Estimated by a model fitted to DFT

crystal & space group & case & theory & remark & result \\
\hline
molybdenite (MoS2) & P63/mmc & Be on Mo's site next to Ti on Mo's site & ML-estimated HSE06 & - & binding energy with pair and constituents neutral 0.63 eV \\
rutile SnO2 & - & single Se atom replacing O with the In-on-Sn substitution as its nearest neighbour & surrogate HSE06 & shallow levels aren't counted & +1/-1 level below the conduction band minimum 1.29 eV \\
m-zirconium dioxide & - & pair made of an interstitial vanadium atom and an interstitial manganese atom & surrogate hybrid DFT (HSE06) & shallow levels aren't counted & (+1/+2) charge transition level above the VBM 3.41 eV \\
bulk hexagonal BN & - & nearest-neighbour configuration of one O atom in place of a host N atom and Ga at a site normally held by N & ML-estimated HSE06 & shallow levels aren't counted & thermodynamic charge transition level (+2/+1) from the valence band 0.9 eV \\
monoclinic HfO2 & P21/c & 1NN complex of the H interstitial with the Be interstitial & ML-HSE06 & - & energy gain upon Be_i(+2) + H_i(-1) → Be_i–H_i(+1) 1.48 eV \\
In2O3 & Ia-3 & Cl interstitial with charge +3, bixbyite & surrogate r2SCAN & - & long-range migration barrier 1.66 eV \\
Si3N4 & P63/m & Se_N bound to a nearest-neighbour N vacancy in the +2 charge state, β-phase & ML-r2SCAN & - & long-range migration barrier 5.04 eV \\
zinc-blende InP & F-43m & substitutional F on the P sublattice next to a Ga atom occupying a P site & surrogate HSE06 & shallow levels aren't counted & ε(+1/0) above the valence band maximum 0.61 eV \\